Rb2Li2ZrS4 (P21/c); ML-HSE06 hybrid DFT; predicted band gap 3.6 eV
Sr2LaGe3O9 (P1); ML-HSE06 hybrid DFT; predicted band gap 2.0 eV
Al3GaP4 (P-43m); ML-HSE06 hybrid DFT; predicted band gap 2.3 eV
ZnLa2Ga2As4Te (R3m); ML-HSE06 hybrid DFT; predicted band gap 0.1 eV
Cs7RbSc4Ag4I24 (P-1); ML-GW (G0W0@r²SCAN); predicted band gap 3.7 eV
Tl3Y2BiO6 (C2/m); ML-HSE06 hybrid DFT; predicted band gap 1.6 eV
MnP (P63/mmc); ML-HSE06 hybrid DFT; predicted band gap 0.0 eV
CaMgBiI (R-3m); ML-HSE06 hybrid DFT; predicted band gap 1.9 eV
Mg4CdTe5 (R3m); ML-G0W0 with spin-orbit coupling; predicted band gap 2.9 eV
SrLaYScO5Cl (P4/nmm); ML-HSE06 hybrid DFT; predicted band gap 5.2 eV
IrThN4 (R3m); ML-HSE06 hybrid DFT; predicted band gap 0.2 eV
Zr3In2Si3Te4 (Amm2); ML-HSE06 hybrid DFT; predicted band gap 0.0 eV
Mg2V3ZnO9 (P-1); ML-HSE06 hybrid DFT; predicted band gap 2.7 eV
Ba2CaTiO6 (Fm-3m); ML-HSE06 hybrid DFT; predicted band gap 0.0 eV
ScVO2Cl2 (Pmm2); ML-HSE06 hybrid DFT; predicted band gap 3.0 eV
TlClS2 (Pnma); ML-HSE06 hybrid DFT; predicted band gap 2.1 eV